Approximate values from a learned model (not first-principles results):

We ran ML-r²SCAN on Sr$_{2}$AuAs (No. 38) and found that its ρ(300 K) is 87 μΩ-cm.
When Ti4Co4C7N (I41/amd) is calculated with ML-r²SCAN, the ρ(300 K) is 49 μΩ-cm.
We ran ML-PBEsol on Ag$_{8}$Te$_{3}$Pd$_{6}$Rh$_{4}$ (No. 8) and found that its ρ(300 K) is 33 μΩ-cm.
We ran ML-r²SCAN on Zr9U2Ge3C6N2 (R3) and found that its ρ(300 K) is 67 μΩ-cm.
We ran ML-PBEsol on ordered NiHf$_{0.5}$Zr$_{0.5}$Os$_{2}$ (No. 123) and found that its ρ(300 K) is 23 μΩ-cm.
We ran ML-PBEsol on Sr$_{2}$Ag$_{3}$InGe$_{4}$ (No. 115) and found that its ρ(300 K) is 26 μΩ-cm.
We ran ML-r²SCAN on ErScCo7Si4 (Imm2) and found that its ρ(300 K) is 67 μΩ-cm.
When PrAuAl$_{3}$ (No. 107) is calculated with ML-r²SCAN, the ρ(300 K) is 14 μΩ-cm.
We ran ML-r²SCAN on ZrTi$_{2}$C (No. 12) and found that its ρ(300 K) is 59 μΩ-cm.
When HfPd$_{2}$Zn (No. 225) is calculated with ML-r²SCAN, the ρ(300 K) is 30 μΩ-cm.
We ran ML-r²SCAN on NbPt$_{2}$ (No. 191) and found that its ρ(300 K) is 14 μΩ-cm.
When Ti$_{2}$GaN (No. 148) is calculated with ML-r²SCAN, the ρ(300 K) is 35 μΩ-cm.
We ran ML-r²SCAN on VScC$_{2}$ (No. 123) and found that its ρ(300 K) is 27 μΩ-cm.
When BaZn$_{13}$ (No. 226) is calculated with ML-PBEsol, the ρ(300 K) is 20 μΩ-cm.
When In$_{6}$Si$_{2}$O$_{2}$N (No. 12) is calculated with ML-PBEsol, the ρ(300 K) is 41 μΩ-cm.
We ran ML-r²SCAN on ordered Hf$_{0.5}$Ti$_{0.5}$VBiC$_{3}$ (No. 187) and found that its ρ(300 K) is 30 μΩ-cm.
We ran ML-r²SCAN on CaAgPd$_{7}$PtRh (No. 8) and found that its ρ(300 K) is 28 μΩ-cm.
When Sc10Sn4As6Pt5 (Pmn21) is calculated with ML-r²SCAN, the ρ(300 K) is 58 μΩ-cm.
We ran ML-r²SCAN on Y3Hg2AgFe3 (P-62m) and found that its ρ(300 K) is 80 μΩ-cm.
We ran ML-r²SCAN on Y$_{2}$HfN$_{3}$ (No. 164) and found that its ρ(300 K) is 16 μΩ-cm.
We ran ML-PBEsol on tetragonal HoCo₂Ge₂ (I4/mmm) and found that its ρ(300 K) is 18 μΩ-cm.
We ran ML-PBEsol on ordered Ti$_{1.5}$Hf$_{0.5}$N (No. 194) and found that its ρ(300 K) is 42 μΩ-cm.
When K$_{6}$Cu$_{3}$H$_{5}$Pd$_{5}$ (No. 3) is calculated with ML-r²SCAN, the ρ(300 K) is 21 μΩ-cm.
When Ca3Bi4 (Fdd2) is calculated with ML-r²SCAN, the ρ(300 K) is 125 μΩ-cm.
We ran ML-r²SCAN on Mg8Au2Al (Imm2) and found that its ρ(300 K) is 12 μΩ-cm.
We ran ML-r²SCAN on LuAlGa (Cmcm) and found that its ρ(300 K) is 20 μΩ-cm.
When Mn$_{8}$CuIr$_{36}$Rh$_{3}$ (No. 194) is calculated with ML-r²SCAN, the ρ(300 K) is 47 μΩ-cm.
When La9Th3Sc8C4 (P-3m1) is calculated with ML-r²SCAN, the ρ(300 K) is 149 μΩ-cm.
We ran ML-PBEsol+SOC on Y$_{4}$Ti$_{3}$Al$_{2}$B$_{3}$C$_{2}$ (No. 11) and found that its ρ(300 K) is 86 μΩ-cm.
When Lu$_{3}$FeAl$_{9}$Si$_{5}$ (No. 189) is calculated with ML-r²SCAN, the ρ(300 K) is 42 μΩ-cm.
When Co2TiIn (P1) is calculated with ML-r²SCAN, the ρ(300 K) is 57 μΩ-cm.
When BaPtZn (Fddd) is calculated with ML-r²SCAN, the ρ(300 K) is 40 μΩ-cm.